Task: estimate the ML-r2SCAN result for Ac7 C16 Cr7 W1 Zr1 (P4mm).
Answer: bulk modulus 135 GPa

Q: What does ML-r2SCAN give for ZrPd2Pt8 (C2/m)?
A: The bulk modulus is 239 GPa.

Q: What does ML-r2SCAN give for B2 Ca1 Cu6 (P4/mmm)?
A: The bulk modulus is 127 GPa.

Task: estimate the ML-r2SCAN result for Ag2 Au1 Bi1 (P4/mmm).
Answer: bulk modulus 89 GPa

Q: What does ML-r2SCAN give for Ag1 Al1 S4 Sb1 (Imma)?
A: The bulk modulus is 73 GPa.

Q: What does ML-r2SCAN give for In1 Nd1 Se6 Y2 (P-1)?
A: The bulk modulus is 50.0 GPa.

Q: What does ML-r²SCAN+rVV10 give for Ga7 Ge2 (P2/m)?
A: The bulk modulus is 61 GPa.

Q: What does ML-r²SCAN+rVV10 give for C4H8BNaO4 (C2/c)?
A: The bulk modulus is 16.0 GPa.